Estimates from a network trained on simulations for real and hypothetical materials (not first-principles results):

With an ML model of a dielectric-dependent hybrid+SOC, we obtain for the β-(Al0.75In0.25)2O3/β-(Al0.375Ga0.625)2O3 heterojunction grown on β-Al0.25Ga1.75O3(−201) (remark: this method failed a lab check) a VBM of β-Al1.5In0.5O3 relative to β-Al0.75Ga1.25O3 of 0.09 eV. Calculations on the PbTiO3/KTa0.75Nb0.25O3 heterojunction grown on SrSnO3(001) with an ML model of a dielectric-dependent hybrid+SOC (remark: this method failed a lab check) yield a VBM of PbTiO3 relative to KTa0.75Nb0.25O3 of 1.02 eV. With an ML model of a dielectric-dependent hybrid+SOC, we obtain for the BiScO3/LaGa0.5Sc0.5O3 heterojunction grown on KNb0.25Sb0.75O3(001) (remark: this method failed a lab check) a VBM of BiScO3 relative to LaGa0.5Sc0.5O3 of 0.94 eV. With an ML model of a dielectric-dependent hybrid+SOC, we obtain for the β-Al1.25In0.25Ga0.5O3/β-Al1.25In0.5Ga0.25O3 heterojunction grown on β-In0.5Ga1.5O3(001) (remark: this method failed a lab check) a VBM of β-Al1.25In0.25Ga0.5O3 relative to β-Al1.25In0.5Ga0.25O3 of 0.00 eV. Calculations on the β-(In0.125Ga0.875)2O3/β-Al1.25In0.25Ga0.5O3 heterojunction grown on β-AlGaO3(−201) with an ML model of a dielectric-dependent hybrid+SOC (remark: this method failed a lab check) yield a VBM of β-In0.25Ga1.75O3 relative to β-Al1.25In0.25Ga0.5O3 of 0.29 eV. Calculations on the β-Al0.75In0.5Ga0.75O3/β-AlGaO3 heterojunction grown on β-Al0.25Ga1.75O3(010) with an ML model of a dielectric-dependent hybrid+SOC (remark: this method failed a lab check) yield a VBM of β-Al0.75In0.5Ga0.75O3 relative to β-AlGaO3 of 0.08 eV. Calculations on the La0.5Bi0.5InO3/BaTiO3 heterojunction grown on PbTiO3(001) with an ML model of a dielectric-dependent hybrid+SOC (remark: this method failed a lab check) yield a VBM of La0.5Bi0.5InO3 relative to BaTiO3 of 0.59 eV. With an ML model of a dielectric-dependent hybrid+SOC, we obtain for the SrHfO3/LaScO3 heterojunction grown on PbSn0.5Ti0.5O3(001) (remark: this method failed a lab check) a VBM of SrHfO3 relative to LaScO3 of -0.53 eV. With an ML model of a dielectric-dependent hybrid+SOC, we obtain for the LaScO3/PbHf0.25Ti0.75O3 heterojunction grown on YSc0.25In0.75O3(001) (remark: this method failed a lab check) a VBM of LaScO3 relative to PbHf0.25Ti0.75O3 of -1.01 eV. Calculations on the PbSnO3/Ba0.5Ca0.5TiO3 heterojunction grown on KNbO3(001) with an ML model of a dielectric-dependent hybrid+SOC (remark: this method failed a lab check) yield a VBM of PbSnO3 relative to Ba0.5Ca0.5TiO3 of 0.31 eV. Calculations on the KNb0.5Sb0.5O3/BiScO3 heterojunction grown on SrTiO3(001) with an ML model of a dielectric-dependent hybrid+SOC (remark: this method failed a lab check) yield a VBM of KNb0.5Sb0.5O3 relative to BiScO3 of -1.39 eV. With an ML model of a dielectric-dependent hybrid+SOC, we obtain for SrHfO3/LaScO3 on NdScO3(001) (remark: this method failed a lab check) a VBM of SrHfO3 relative to LaScO3 of -0.54 eV. With an ML model of a dielectric-dependent hybrid+SOC, we obtain for LaScO3/YInO3 on SrTiO3(001) (remark: this method failed a lab check) a VBM of LaScO3 relative to YInO3 of -0.12 eV. Calculations on NaNbO3/Sr0.5Ca0.5Sn0.5Ti0.5O3 on SrTiO3(001) with an ML model of a dielectric-dependent hybrid+SOC (remark: this method failed a lab check) yield a VBM of NaNbO3 relative to Sr0.5Ca0.5Sn0.5Ti0.5O3 of 0.30 eV. Calculations on the SrSnO3/La0.5Bi0.5In0.5Y0.5O3 heterojunction grown on La0.5Bi0.5In0.5Y0.5O3(001) with an ML model of a dielectric-dependent hybrid+SOC (remark: this method failed a lab check) yield a VBM of SrSnO3 relative to La0.5Bi0.5In0.5Y0.5O3 of -1.21 eV. Calculations on the β-(Al0.125Ga0.875)2O3/β-(In0.25Ga0.75)2O3 heterojunction grown on β-Al0.5In0.5GaO3(010) with an ML model of a dielectric-dependent hybrid+SOC (remark: this method failed a lab check) yield a VBM of β-Al0.25Ga1.75O3 relative to β-In0.5Ga1.5O3 of 0.05 eV. With an ML model of a dielectric-dependent hybrid+SOC, we obtain for BaZrO3/YInO3 on KTaO3(001) (remark: this method failed a lab check) a VBM of BaZrO3 relative to YInO3 of -0.48 eV. Calculations on La0.5Bi0.5ScO3/YGa0.5In0.5O3 on PbHf0.75Sn0.25O3(001) with an ML model of a dielectric-dependent hybrid+SOC (remark: this method failed a lab check) yield a VBM of La0.5Bi0.5ScO3 relative to YGa0.5In0.5O3 of 0.67 eV. With an ML model of a dielectric-dependent hybrid+SOC, we obtain for the PbSn0.5Ti0.5O3/YAl0.5Lu0.5O3 heterojunction grown on BaSn0.25Ti0.75O3(001) (remark: this method failed a lab check) a VBM of PbSn0.5Ti0.5O3 relative to YAl0.5Lu0.5O3 of 0.58 eV. With an ML model of a dielectric-dependent hybrid+SOC, we obtain for β-AlIn0.25Ga0.75O3/β-Al0.25In0.25Ga1.5O3 on β-Al0.5In0.5GaO3(010) (remark: this method failed a lab check) a VBM of β-AlIn0.25Ga0.75O3 relative to β-Al0.25In0.25Ga1.5O3 of -0.10 eV. Calculations on PbHfO3/SrHfO3 on BiAl0.75Ga0.25O3(001) with an ML model of a dielectric-dependent hybrid+SOC (remark: this method failed a lab check) yield a VBM of PbHfO3 relative to SrHfO3 of 1.33 eV. Calculations on β-Al0.75In0.5Ga0.75O3/β-Al0.25In0.25Ga1.5O3 on β-Al0.25In0.5Ga1.25O3(010) with an ML model of a dielectric-dependent hybrid+SOC (remark: this method failed a lab check) yield a VBM of β-Al0.75In0.5Ga0.75O3 relative to β-Al0.25In0.25Ga1.5O3 of -0.03 eV. With an ML model of a dielectric-dependent hybrid+SOC, we obtain for the LaAlO3/CaSnO3 heterojunction grown on PbZr0.25Ti0.75O3(001) (remark: this method failed a lab check) a VBM of LaAlO3 relative to CaSnO3 of 0.84 eV. With an ML model of a dielectric-dependent hybrid+SOC, we obtain for KNbO3/PbZr0.25Sn0.75O3 on CaZrO3(001) (remark: this method failed a lab check) a VBM of KNbO3 relative to PbZr0.25Sn0.75O3 of -0.48 eV.